Machine-learning estimates, not calculations

compound	theory	W_sep [J/m2]
Ba2PbO4(110) covered by Li3Sb(110)	estimated r2SCAN+rVV10	1.68